Surrogate-model predictions for materials that may not exist (not calculations)

[ML-r2SCAN+rVV10 with HSE06 band edges] GaAl₂As₃ (gallium aluminum arsenide) in Cc, Hᵢ defect, optimal growth conditions for forming the defect (remark: further charges may be stable): formation energy at the VBM for charge state -1 = 3.0 eV
[ML-r2SCAN with HSE06 band edges] BaSi6ON8 in Imm2, interstitial H, in the growth that favours it most (remark: further charges may be stable): formation energy at the VBM for charge state -1 = 5.4 eV